Surrogate-model predictions

compound & functional & remark & result \\
\hline
Pnma NiSi(001)/Pnma LaBO$_3$(101) & surrogate r2SCAN+rVV10 & this method failed a lab check: work of separation & work of interfacial separation 1.08 J/m2 \\
P6$_3$/m Ti$_3$Se$_4$(10$\bar{1}$0)/P3$_1$21 GaPO$_4$(10$\bar{1}$0) & surrogate r2SCAN+rVV10 & this method failed a lab check: work of separation & work of interfacial separation 1.05 J/m2 \\
P63/mcm Hf5Si3(10-10) on Pbcn BiVO4(010) & surrogate r2SCAN+rVV10 & this method failed a lab check: work of separation & work of interfacial separation 3.2 J/m2 \\
Pm$\bar{3}$n Nb$_3$Au(100)/P$\bar{3}$1m BaSb$_2$O$_6$(10$\bar{1}$2) & surrogate r2SCAN+rVV10 & this method failed a lab check: work of separation & work of interfacial separation 3.25 J/m2 \\
P2$_1$/c BaO$_2$H$_2$(001)/R$\bar{3}$ YI$_3$(0001) & surrogate r2SCAN+rVV10 & - & work of interfacial separation 0.22 J/m2 \\
Pm$\bar{3}$m ScRh$_3$(111)/Pm$\bar{3}$m TiIr$_3$(111) & surrogate r2SCAN+rVV10 & - & work of interfacial separation 5.41 J/m2 \\
P$\bar{6}$m2 NbN(10$\bar{1}$0)/F$\bar{4}$3m CdSe(110) & surrogate r2SCAN+rVV10 & this method failed a lab check: work of separation & work of interfacial separation 0.58 J/m2 \\
Fm$\bar{3}$m Pd(111)/I23 Bi$_{12}$GeO$_{20}$(100) & surrogate r2SCAN+rVV10 & this method failed a lab check: work of separation & work of interfacial separation 1.34 J/m2 \\
I$\bar{4}$ Zr$_3$Te(101)/Fm$\bar{3}$m Pd(110) & surrogate r2SCAN+rVV10 & - & work of interfacial separation 4.42 J/m2 \\
Im$\bar{3}$m Mo(110)/Pm$\bar{3}$m TiRu(111) & surrogate r2SCAN+rVV10 & - & work of interfacial separation 4.83 J/m2 \\
P6$_2$22 NbGe$_2$(0001)/Pm$\bar{3}$m RuAl(111) & surrogate r2SCAN+rVV10 & - & work of interfacial separation 4.47 J/m2 \\
orthorhombic lanthanum chromite (001) covered by cubic ZrRh3(110) & surrogate r2SCAN+rVV10 & this method failed a lab check: work of separation & work of interfacial separation 2.46 J/m2 \\
I4/mmm VNi$_3$(112)/P6$_3$/mmc MgMoN$_2$(0001) & surrogate r2SCAN+rVV10 & this method failed a lab check: work of separation & work of interfacial separation 2.6 J/m2 \\
Im$\bar{3}$m Na(110)/Fm$\bar{3}$m PaN(111) & surrogate r2SCAN+rVV10 & - & work of interfacial separation 1.18 J/m2 \\
Fm$\bar{3}$m RbCl(100)/P$\bar{3}$m1 SrMg$_2$Sb$_2$(10$\bar{1}$1) & surrogate r2SCAN+rVV10 & - & work of interfacial separation 0.42 J/m2 \\
Na(110) on NbSi2(11−21) (C40 structure) & surrogate r2SCAN+rVV10 & this method has passed no lab check, and failed one on pairs that react & work of separation (WoS) 1.31 J/m2 \\